Rough figures, taken from calculations and perturbed at random

[approximate r2SCAN] corundum Al2O3, V_O-mediated F_O diffusion, 1+ charge state (remark: At the highest saddle the closed shell isn't the lowest electronic state): migration energy (E_m) for three-dimensional transport = 4.28 eV